Compound	Symmetry	System	Method	Remark	Result
bilayer ScCdTe$_6$	-	-	ML-r2SCAN+rVV10	this method failed a lab check	work of separation 0.37 J m⁻²
Sn$_3$TeO$_2$	Pnma	(100) surface	ML-r2SCAN+rVV10	-	ionisation energy 4.6 eV